Estimated by a model fitted to DFT

Calculations on a defect pair of niobium replacing titanium and carbon replacing titanium (Nb_Ti–C_Ti) in rutile (TiO2) with ML-estimated HSE06 yield a pair binding energy (energy cost of separating the pair) for neutral defects of 0.22 eV.
With ML-estimated HSE06, we obtain for a defect pair of magnesium replacing hafnium and boron replacing hafnium (Mg_Hf–B_Hf) in monoclinic HfO2 a pair binding energy (energy cost of separating the pair) for (B_Hf-Mg_Hf)⁺ from B_Hf⁺ + Mg_Hf⁰ of 1.53 eV.
Calculations on a defect pair of tantalum replacing germanium and fluorine replacing oxygen (Ta_Ge–F_O) in argutite (GeO2) with ML-estimated HSE06 yield a pair binding energy (energy cost of separating the pair) for p-type limit, E_F = E_v of -0.44 eV.
Calculations on a defect pair of a missing gallium atom and silver replacing gallium (v_Ga–Ag_Ga) in GaSb with estimated HSE06 yield a pair binding energy (energy cost of separating the pair) for neutral defects of 0.7 eV.
Calculations on interstitial Cr next to interstitial Na in diamond-cubic Ge (space group Fd-3m) with ML-HSE06 yield a pair binding energy (energy cost of separating the pair) for (Cr_i-Na_i)⁺ from Cr_i⁰ + Na_i⁺ of 0.37 eV.
With estimated HSE06, we obtain for a defect pair of cobalt replacing silicon and boron replacing silicon (Co_Si–B_Si) in zinc-blende SiGe (an ordered alloy) a pair binding energy (energy cost of separating the pair) for neutral defects of 0.3 eV.
Calculations on a defect pair of iron replacing aluminum and calcium replacing lanthanum (Fe_Al–Ca_La) in rhombohedral LaAlO3 (space group R-3c, rhombohedral) with ML-estimated HSE06 yield a pair binding energy (energy cost of separating the pair) for p-type limit, E_F = E_v of 0.19 eV.
With ML-estimated HSE06, we obtain for a defect pair of a missing oxygen atom and bromine replacing oxygen (v_O–Br_O) in beta-Ga2O3 (space group C2/m, monoclinic) a pair binding energy (energy cost of separating the pair) for (Br_O-v_O)³⁺ from Br_O⁺ + v_O²⁺ of -0.3 eV.